| compound | space group | method | width of the photon-energy range with hyperbolic dispersion [eV] |
|---|---|---|---|
| CuIrPt2 | Cmmm | ML-r2SCAN | 0.000 |
| intermetallic TiNiRuAg | No. 119 | ML-r2SCAN | 0.000 |